## Ti6CN5(1 0 0) surface (No. 12)
ML-r²SCAN results
E_vac − EF: 2.86 eV

## PbAu2F8 (I-4)
ML-r²SCAN results
remark: without LO-TO splitting
highest phonon wavenumber at q = 0 (without LO–TO splitting): 572 cm⁻¹

## CuHg2GaS4 (No. 82), H interstitial
ML-r²SCAN with HSE06 band edges results
remark: further charges may be stable
(+/0) charge transition level above the VBM: 0.95 eV

## stack with a mixed oxide of boron (75%) and scandium (25%) between amorphous SiO2 and amorphous HfO2
ML-r²SCAN results
remark: a learned potential made the glass; this method failed a lab check; the HfO2 is largely crystalline
ΔVth: -0.187 V